## ZrCr2 on InGaP2(001)
ML-DFT-r2SCAN results
interface energy: -0.61 J/m²

## ZrN on ZnS(001)
ML-DFT-r2SCAN results
interface energy: 0.67 J/m²

## Sc3RuC4 in contact with AlGaAs2(001)
ML-DFT-r2SCAN results
interface energy: -0.23 J/m²

## Zr in contact with AlGaSb2(110)
ML-DFT-r2SCAN results
interface energy: -0.55 J/m²

## CoSi2 in contact with 3C-SiC(001)
ML-DFT-r2SCAN results
interface energy: 1.96 J/m²

## IrTe2 in contact with Ga2AsP(110)
ML-DFT-r2SCAN results
interface energy: 0.65 J/m²

## Pt2Sn3 in contact with 6H-SiC(0001)
ML-DFT-r2SCAN results
interface energy: 1.33 J/m²

## LaTe on GaSb(110)
ML-DFT-r2SCAN results
interface energy: 0.11 J/m²

## AuSb2 in contact with ZnO(10-10)
ML-DFT-r2SCAN results
interface energy: 1.07 J/m²

## MoN in contact with AlGaN2(000-1)
ML-DFT-r2SCAN results
interface energy: -2.22 J/m²

## Ta2B in contact with F-terminated diamond(110)
ML-DFT-r2SCAN results
interface energy: -2.17 J/m²

## ZrRu in contact with Si(001)
ML-DFT-r2SCAN results
interface energy: 0.55 J/m²

## VN in contact with AlP(110)
ML-DFT-r2SCAN results
interface energy: 0.99 J/m²

## ScCo in contact with GaN(10-10)
ML-DFT-r2SCAN results
interface energy: 0.15 J/m²

## TiAl2 in contact with Si(110), with W segregation
ML-DFT-r2SCAN results
interface energy: 0.80 J/m²

## ScPd in contact with α-Ga2O3(0001)
ML-DFT-r2SCAN results
interface energy: -4.02 J/m²

## Nb3Ir in contact with AlN(10-10)
ML-DFT-r2SCAN results
interface energy: 2.45 J/m²

## WSi2 in contact with 4H-SiC(000-1)
ML-DFT-r2SCAN results
interface energy: 2.47 J/m²

## FeGe in contact with Si(110)
ML-DFT-r2SCAN results
interface energy: 1.30 J/m²

## Mg2Er in contact with CdZnTe2(110)
ML-DFT-r2SCAN results
interface energy: -0.74 J/m²

## Co in contact with GaN(000-1)
ML-DFT-r2SCAN results
interface energy: 2.75 J/m²

## YB2 in contact with InAs(001)
ML-DFT-r2SCAN results
interface energy: 0.22 J/m²

## Pd3B on In2AsP(001)
ML-DFT-r2SCAN results
interface energy: 0.32 J/m²

## CaAu5 on c-BN(110)
ML-DFT-r2SCAN results
interface energy: 3.12 J/m²